Calculated results with some random noise added

monoclinic HfO2 (space group P21/c), Sr on Hf's site next to interstitial Cu by approximate hybrid DFT (HSE06) => association energy for (Sr_Hf–Cuᵢ) (q = 0) from Sr_Hf (q = -2) + Cuᵢ (q = +2) (positive means attraction) 1.35 eV
gallium monoarsenide (GaAs), pair made of an oxygen dopant on an arsenic site and an arsenic vacancy defect by approximate hybrid DFT (HSE06) (remark: the host may rearrange around O_As–v_As(+2); O_As–v_As can rearrange into a lower defect; v_As can rearrange into a lower defect) => association energy for (O_As–Vac_As) (q = +2) from O_As (q = +1) + Vac_As (q = +1) (positive means attraction) 0.54 eV